Crystal; Symmetry; Case; Functional; Remark; Result
Sc3Au4Tc16Mg; P3m1; -; ML-PBEsol; -; bulk modulus 231 GPa
Rh2K3S4; C2/c, no. 15; -; ML-r2SCAN; -; shear modulus 13.6 GPa
Ba3Ge4S; I4/mcm, no. 140; -; ML-HSE06+D3; -; predicted band gap 0.89 eV
amorphous Si74B13Mg13 oxide; -; -; ML-r²SCAN+rVV10; a learned potential made the glass; density 2.27 g/cm³
ordered Ga0.5Al1.5O3; P-1, no. 2; N_O; ML-r²SCAN with HSE06 band edges; further charges may be stable; transition level above valence band (+1/0) 1.33 eV
amorphous ZrO2/crystalline MoTiN2 interface, with 4.5 interfacial O atoms per nm²; -; -; ML-r2SCAN; a learned potential made the glass; unrelaxed work of separation 4.44 J/m²
Zr3Y3Na2KO12(010) surface; Pnma, no. 62; -; ML-r²SCAN+D4; -; ionization energy 4.77 eV
SrIn8Sn8Ge8As2P10; Cm; -; ML-r²SCAN+rVV10; -; static permittivity 17.6
Ag3Ni6Ba2Se11(013) surface; Amm2, no. 38; -; ML-r²SCAN+D4; -; surface energy 0.57 J/m2
BZr3N4; Pm-3m; (111) surface; ML-RPBE; -; adsorption energy of H by RPBE -0.66 eV
triclinic Nb2Se9(010) grown on trigonal La2O2S(01-11); -; -; ML-r²SCAN+rVV10 with HSE06 band edges; -; valence offset (film less substrate) 0.78 eV
BiBa2At; R-3m, no. 166; N_Ba; ML-HSE06; further charges may be stable; transition level above valence band (0/-1) 0.59 eV
MgSe/AlAs0.875P0.125 heterojunction on a (001) InP substrate; -; -; ML-HSE06 + SOC; this method failed a lab check; electron barrier from the first layer into the second -0.32 eV
Na3As3O9·6H2O; P-1; -; ML-HSE06; -; predicted band gap 6.00 eV
monolayer α-In2Se3 (tetrahedral In down) on NiSi2(111); -; -; ML-r²SCAN+rVV10 with HSE06 band edges; this method failed a lab check; electron barrier 0.51 eV
amorphous Ge29.9Y2.7Al1.4O66; -; -; ML-r²SCAN+rVV10; a learned potential made the glass; density 3.89 g/cm³
AlN/Mg0.3125Zn0.6875O heterojunction on a (10−10) Mg0.125Zn0.875O substrate; -; -; ML-HSE06 + SOC; this method failed a lab check; hole barrier from the first layer into the second -0.25 eV
In0.25Ga0.75As0.75Sb0.25/In0.875Al0.125As heterojunction on a (001) In0.375Al0.625As substrate; -; -; ML-HSE06 + SOC; this method failed a lab check; electron barrier from the first layer into the second -0.19 eV
PdY4C2(010) surface; Cmcm, no. 63; -; ML-r2SCAN; -; work function 3.18 eV
RuAl(110) coating on Zr-terminated SrZrO3(101) (orthorhombic perovskite structure); -; -; ML-r²SCAN+rVV10; this method failed a lab check; work of separation 1.59 J/m²
amorphous Hf19.3P7.4Zr2.6Si2.9O67.9; -; -; ML-r²SCAN+rVV10; a learned potential made the glass; formation energy -3.34 eV/atom
Pd3Cs2Se4; Fmmm, no. 69; -; ML-r2SCAN; -; electronic permittivity by r2SCAN 6.84
tetragonal FePt(101)/trigonal Mg4Ta2O9(0001); -; -; ML-r²SCAN+rVV10 with HSE06 band edges; this method failed a lab check; electron barrier 2.45 eV
amorphous Al2O3/AlCu interface; -; -; ML-r2SCAN; "a learned potential made the glass; this method failed a lab check"; effective work function 3.86 eV
amorphous Al56Si44 oxynitride with 48% N; -; -; ML-r2SCAN; a learned potential made the glass; static dielectric constant 8.5
ordered Ga0.25Al0.75N; Cm, no. 8; Si_Al; ML-HSE06; further charges may be stable; transition level above valence band (+1/0) 4.90 eV
Na2TmWO4(AsO4); Ibca; -; ML-r2SCAN; -; hole mass 14.1 m_e
cubic AlSb(110) grown on tetragonal SnO2(101); -; -; ML-r²SCAN+rVV10 with HSE06 band edges; -; valence offset (film less substrate) 2.84 eV
Mg2GeO4; Fd-3m; -; ML-r²SCAN, quasi-harmonic to first order; -; mean linear thermal expansion at 300 K by r2SCAN 6.7 10⁻⁶/K
Pt2MnO5; Pbcn, no. 60; -; ML-r²SCAN+U and HSE06; -; static permittivity 11.7
Rb2NaO8; P-1, no. 2; -; ML-r2SCAN; -; mean electron mass 5.9 m_e
GdLaCs2S4; Pmmm, no. 47; -; ML-r²SCAN+rVV10; -; hole mass 1.29 m_e